formula; method; remark; Schottky barrier to the conduction band [eV]
film of PrH2 (111) on Sc2O2S (0001); ML-r2SCAN+rVV10 with HSE06 band edges; "this method failed a lab check; 4f levels left out"; 0.4
film of PrHg (110) on K2PdCl6 (111); ML-r2SCAN+rVV10 with HSE06 band edges; "this method failed a lab check; 4f levels left out"; 0.1